# Output of a DFT surrogate for real and hypothetical materials

With ML-r2SCAN+rVV10 with HSE06 band edges, we obtain for NiS(10-11)/CaHBr(001) (remark: this method failed a lab check) an electron barrier of 2.6 eV.
With ML-r2SCAN+rVV10 with HSE06 band edges, we obtain for PdHg(101)/MgSe2(100) (remark: this method failed a lab check) an electron barrier of 1.5 eV.